# Output of a DFT surrogate for materials that may not exist

Crystal & Space group & Case & Method & Remark & Ionization potential (IP) [eV] \\
\hline
tetragonal SrPd$_2$O$_2$ & I4$_1$/amd, tetragonal & (100) slab & ML-r²SCAN & - & 3.87 \\
rhombohedral Mg$_2$SiNb$_2$O$_9$ & R3c, rhombohedral & (11$\bar{2}$0) slab & ML-r²SCAN & - & 7.59 \\
tetragonal lithium selenate (Li$_2$SeO$_4$) & P4$_1$22, tetragonal & (112) slab & ML-r²SCAN & - & 7.01 \\
orthorhombic Eu$_2$Al$_4$Se$_7$S & Cccm, orthorhombic & (010) slab & ML-r2SCAN+rVV10 & - & 3.40 \\
rhombohedral Ac$_2$TiP$_2$N$_6$ & R$\bar{3}$m, rhombohedral & (01$\bar{1}$2) slab & ML-r²SCAN & - & 3.35 \\
tetragonal TlCu$_2$PS$_4$ & I$\bar{4}$, tetragonal & (100) slab & ML-r2SCAN+rVV10 & - & 5.24 \\
monoclinic LiBaBS$_3$ & P2$_1$/c, monoclinic & (001) slab & ML-r2SCAN+rVV10 & - & 5.37 \\
monoclinic Hf$_7$TiPdRh$_2$O$_{21}$ & C2, monoclinic & (20$\bar{1}$) slab & ML-r²SCAN & - & 6.21 \\
tetragonal SrCaSbF & P4/nmm, tetragonal & (102) slab & ML-r²SCAN & - & 3.28 \\
orthorhombic gallia (Ga$_2$O$_3$) & Cmc2$_1$, orthorhombic & (110) slab & ML-r2SCAN+rVV10 & - & 7.86 \\
tetragonal RhAsO$_4$ & I4$_1$/a, tetragonal & (001) slab & ML-r2SCAN+rVV10 & - & 6.89 \\
tetragonal Sr$_5$Tl$_2$O$_8$ & I4/mmm, tetragonal & (104) slab & ML-r²SCAN & - & 4.15 \\
ThHfS4 & I41/amd & (100) surface & ML-r²SCAN & - & 6.38 \\
orthorhombic lithium metathioborate (LiBS$_2$) & Pna2$_1$, orthorhombic & (010) slab & ML-r2SCAN+rVV10 & - & 6.30 \\
monoclinic Na$_2$Sn$_2$Se$_3$ & P2$_1$/c, monoclinic & (100) slab & ML-r2SCAN+rVV10 & - & 4.43 \\
trigonal sodium metathioantimonite (NaSbS$_2$) & P$\bar{3}$m1, trigonal & (0001) slab & ML-r2SCAN+rVV10 & - & 3.45 \\
LiAlSi & F-43m & (210) surface & ML-r²SCAN & - & 3.80 \\
monoclinic ScPO$_3$ & P2$_1$/c, monoclinic & (100) slab & ML-r2SCAN+D4 & - & 5.93 \\
tetragonal ordered Mg$_{0.5}$Cd$_{0.5}$O & P$\bar{4}$m2, tetragonal & (111) slab & ML-r2SCAN+rVV10 & - & 5.63 \\
monoclinic Ag$_4$In$_3$Sb(SeO$_4$)$_8$ & C2/m, monoclinic & (20$\bar{1}$) slab & ML-r²SCAN & - & 6.11 \\
monoclinic Tb$_3$CrSi$_7$Te$_7$Se$_{13}$ & P2$_1$/m, monoclinic & (30$\bar{2}$) slab & ML-r²SCAN & 4f levels left out & 5.36 \\
monoclinic Hf$_3$Zr$_3$TeO$_{15}$ & P2$_1$/c, monoclinic & (100) slab & ML-r2SCAN+U & - & 7.30 \\
tetragonal Fr$_3$FeF$_5$ & I4/mcm, tetragonal & (101) slab & ML-r²SCAN & - & 2.66 \\
monoclinic In$_{16}$WTe$_8$Se$_{31}$ & Cm, monoclinic & (010) slab & ML-r²SCAN & - & 5.32 \\